Approximate values from a learned model for possibly hypothetical materials.

formula  space group  case  theory  result
Mg<sub>2</sub>Ga<sub>4</sub>FeSi<sub>5</sub>P<sub>13</sub>  No. 121  temperature: 300  ML-r2SCAN+rVV10  mean lattice thermal conductivity with one isotope of each element at 300 K by the Boltzmann equation in r2SCAN 25 W/(m K)
Y2ScInO6  R3  at 300 K  ML-r²SCAN  isotopically pure lattice thermal conductivity 9 W/(m K)
Sc4Bi2Se2O7  C2/c  at 300 K  ML-r²SCAN  isotopically pure lattice thermal conductivity 4 W/(m K)
Mg3ZnO4  P-43m  -  ML-r2SCAN+rVV10  mean lattice thermal conductivity with one isotope of each element at 300 K by the Boltzmann equation in r2SCAN 46 W/(m K)
Li3HfRh3Pb3F22  P-31c  at 300 K  ML-r2SCAN+U  isotopically pure lattice thermal conductivity 1.0 W/(m K)
KSnN  R3m  temperature: 300  ML-r²SCAN  mean lattice thermal conductivity with one isotope of each element at 300 K by the Boltzmann equation in r2SCAN 10 W/(m K)
ordered Hf<sub>0.5</sub>Zr<sub>0.5</sub>O<sub>2</sub>  No. 167  at 300 K  ML-r²SCAN  isotopically pure lattice thermal conductivity 9 W/(m K)
HgZnS2  P-4m2  at 300 K  ML-r2SCAN+rVV10  isotopically pure lattice thermal conductivity 1.9 W/(m K)